Machine-learning estimates, not calculations

Within ML-HSE06, the 1NN complex of one N atom in place of a host O atom with a single Re atom replacing Hf in monoclinic HfO2 (space group P21/c) (remark: shallow levels aren't counted) is found to have a transition level above valence band (+2/+1) of 2.45 eV.